Estimates only: a machine-learned model predicted what each named method would give, and no value below is a calculation or measurement. Some random noise has been added.

Our estimated r2SCAN+rVV10 estimate of the relaxed interfacial work of separation for Ir(111) on B-type pentoxide-type Nb2O5(110) with a sheet density of 5.4e14 S atoms per cm² between them (remark: this method failed a lab check: a work of adhesion's change between two substrates) is 0.4 J/m².
The table lists the estimated r2SCAN work of separation for W(110) on B-type pentoxide-type Nb2O5(111) with an amount of H equivalent to 0.21 ML trapped beneath the film (remark: not checked against measurements) as about 1.2 J/m2.
For reference, the estimated HSE06 defect binding energy (pair and separate parts all uncharged, positive means bound) for a pair of adjacent defects in Ge comprising a substitutional Ga atom and Zn on the Ge sublattice is about 0.2 eV.
The estimated HSE06 result for the pair stabilization energy (energy saved by combining two neutral defects into a neutral complex) of the nearest-neighbour pair of Se on the Ge sublattice and La occupying one Si site in SiGe (F-43m) is 2.6 eV.
